Estimates, from a fitted model

For each compound: ML-estimated thermal conductivity κ [W/(m K)]; ML-estimated volume per atom [Å³]; ML-estimated Debye temperature Θ_D [K]
Au2HoNb 21.5 19.35 187
I-42d GaCu0.75Ag0.2Se0.3S1.7 1.59 19.64 311
Pna21 AlLiS2 10.2 19.68 425
F3I 1.14 17.30 174
AgCr4InO8 4.99 11.18 457
Br3CaNa 0.87 30.2 185
GeS4Sc6 6.6 18.66 416
C2/m Br3Rh 1.98 25.6 161